Q: What does ML-r2SCAN on a learned potential's paths give for Nb migration by the vacancy mechanism in Nb2C in P-3m1 (path: the easiest)?
A: The migration barrier is 2.5 eV.

Task: estimate the ML-r2SCAN result for triclinic SmAgPoO in P-1.
Answer: shear modulus 27 GPa

Task: estimate the ML-r2SCAN result for tetragonal HoTeF in P4/nmm.
Answer: electronic permittivity 7.5

Task: estimate the ML-r2SCAN result for tetragonal NbAl15Ga2Ni9Au in P4/mmm.
Answer: shear modulus 75 GPa

Task: estimate the ML-r2SCAN result for amorphous SiO2/HfO2 with an oxide layer of 75% Ti and 25% Li (remark: a learned potential made the glass; this method failed a lab check; the HfO2 is largely crystalline).
Answer: threshold shift -0.41 V

Q: What does ML-r2SCAN+rVV10 give for BL Nb2AgTe4 (remark: this method failed a lab check)?
A: The work of separation is 0.45 J/m².

Q: What does an ML model of a learned potential give for amorphous As28Ge7Al4S61?
A: The density is 2.8 g/cm³.

Q: What does ML-r2SCAN give for gallium in copper at 800 K?
A: The free energy of segregation to grain boundaries is -0.2 eV.

Task: estimate the ML-r2SCAN+rVV10 with HSE06 band edges result for the P-3c1 Mg4Nb2O9 (0001)/Imm2 SrSi6N8 (100) interface.
Answer: valence offset (film less substrate) -1.3 eV

Q: What does ML-r2SCAN+rVV10 give for amorphous SiBAlZrOxNy (Si:B:Al:Zr = 60:31:6:3, O:N = 60:40) (remark: a learned potential made the glass)?
A: The density is 2.5 g/cm³.

Q: What does an ML model of the study of a defect (r2SCAN, against HSE06's band edges) give for the H_i defect in orthorhombic CaTiO3 (calcium titanium oxide) in Pnma (remark: further charges may be stable)?
A: The defect's formation energy in mid-gap, under the growth that favours it is 0.1 eV.

Task: estimate the ML-r2SCAN+rVV10 result for the 1L MoSSe (S side down)/In (001) interface.
Answer: unrelaxed work of separation 0.5 J/m²

Q: What does ML-r2SCAN+rVV10 give for Cd2HfSe4 in I-42m?
A: The bulk modulus is 28 GPa.

Task: estimate the ML-r2SCAN+rVV10 with HSE06 band edges result for C2/m Nb2Se(100) on R-3m B(10-11) (remark: this method failed a lab check).
Answer: electron barrier 1.5 eV

Q: What does ML-r2SCAN, quasi-harmonic to first order give for trigonal SrHfTeO6 in P312?
A: The mean linear thermal expansion at 300 K by r2SCAN is 6 10⁻⁶/K.

Task: estimate the ML-r2SCAN result for Mg in Cu at 900 K.
Answer: free energy of segregation to grain boundaries -0.4 eV